Estimated by a model fitted to DFT

β-Si3N4, Ag_Si substitution paired with tantalum at a silicon site by estimated HSE06 (remark: shallow levels aren't counted) → thermodynamic -1/-2 level above the valence band 2.4 eV
bixbyite Y2O3, single Lu atom replacing Y directly beside Sr on the Y sublattice by surrogate HSE06 (remark: shallow levels aren't counted) → ε(+1/0) referenced to the valence band edge 0.47 eV
baddeleyite (ZrO2), complex of C replacing a Zr atom and Mg at a Zr site by ML-predicted HSE06 (remark: shallow levels aren't counted) → ε(+1/0) referenced to the valence band edge 0.8 eV
wurtzite GaN (space group P63mc), C_i-F_i pair by surrogate HSE06 (remark: shallow levels aren't counted) → transition level above valence band (0/-1) 2.52 eV
h-BN (space group P63/mmc), nearest-neighbor pair of a F interstitial and substitutional C on the N sublattice by surrogate HSE06 (remark: shallow levels aren't counted) → +1/0 level relative to the VBM 0.78 eV
α-Al2O3 (space group R-3c), Ca at an Al site next to an Al interstitial by ML-HSE06 (remark: shallow levels aren't counted) → location of ε(0/-2) above the valence band edge 7.96 eV
HfZrO4 (space group Pc), single Li atom replacing Zr with a single In atom replacing Zr as its nearest neighbour, an ordered alloy by estimated HSE06 (remark: shallow levels aren't counted) → ε(-1/-2) − E_V 1.42 eV
bixbyite In2O3 (space group Ia-3), single S atom replacing O paired with S substituting for O at nearest-neighbour distance by estimated HSE06 (remark: shallow levels aren't counted) → transition level above valence band (+4/+2) 0.92 eV
monoclinic HfO2, Ca at a site normally held by Hf immediately neighbouring the K interstitial by estimated HSE06 (remark: shallow levels aren't counted) → ε(+1/-1) referenced to the valence band edge 1.01 eV
InGaZnO4 (space group P2/m), 1NN complex of substitutional Sr on the Zn site with the B_Ga substitutional defect, an ordered alloy by ML-HSE06 (remark: shallow levels aren't counted) → (+2/+1) level measured from the valence band maximum 0.07 eV
wurtzite AlN (space group P63mc), Fe on the Al sublattice in the first coordination shell of C substituting for N by ML-predicted HSE06 (remark: shallow levels aren't counted) → E(+1/0) − E_VBM 0.7 eV
cubic InP (space group F-43m), one Fe atom in place of a host In atom directly beside substitutional Cu on the In site by ML-predicted HSE06 (remark: shallow levels aren't counted) → thermodynamic -1/-2 level above the valence band 0.68 eV